| crystal | functional | remark | result |
|---|---|---|---|
| β-Al0.25Ga1.75O3/β-Al0.25In0.5Ga1.25O3 on β-AlGaO3(−201) | an ML model of a dielectric-dependent hybrid+SOC | this method failed a lab check | valence band step from β-Al0.25In0.5Ga1.25O3 to β-Al0.25Ga1.75O3 -0.46 eV |
| PbTiO3/KTa0.75Nb0.25O3, pseudomorphic on SrZrO3(001) | an ML model of a dielectric-dependent hybrid+SOC | this method failed a lab check | valence band step from KTa0.75Nb0.25O3 to PbTiO3 0.88 eV |